These calculated values have been blurred a little, so none is exact

HfO2 [Pca21], C-on-O substitution directly beside a vacant O site
functional: approximate HSE06
(-2/-4) level measured from the valence band maximum: 5.92 eV